Machine-learning estimates, not calculations

Substitutional Sn on the Ge site in the first coordination shell of an empty O lattice site in hexagonal GeO2 was studied in ML-predicted HSE06, where its complex binding energy for total charge +2 equals 0.28 eV.
Within ML-HSE06, Fe at an interstitial site paired with Cu at an interstitial site at nearest-neighbour distance in m-HfO2 is found to have a defect-pair binding energy for Cu_i(-1) + Fe_i(-1) → Cu_i–Fe_i(-2) of 0.52 eV.
Within ML-HSE06, the B_Ga-Be_Ga pair in ZB GaAs is found to have a binding energy for E_F pinned at mid-gap of -0.07 eV.
Within ML-HSE06, the C_O-W_Al pair in θ-Al2O3 (C2/m) is found to have a pair binding energy for a Fermi level at the conduction band's bottom of 0.5 eV.
Within ML-predicted HSE06, the Al vacancy beside Re substituting for Al in wurtzite AlN (P63mc) is found to have a binding energy in the neutral charge state of 3.93 eV.
Within ML-estimated HSE06, the Cd_Ga-V_Ga complex in β-Ga2O3 is found to have a binding energy (positive if they attract) (between neutral defects) of 1.19 eV.
The nearest-neighbour pair of one Na atom in place of a host Zr atom and Na occupying one Zr site in monoclinic ZrO2 was studied in ML-predicted HSE06, where its binding energy of the pair in charge state 0 equals 1.26 eV.
Within ML-estimated HSE06, Mg substituting for Si next to a Si interstitial in 4H-SiC (P63mc) is found to have a fixed-charge binding energy (q = -2) of 1.14 eV.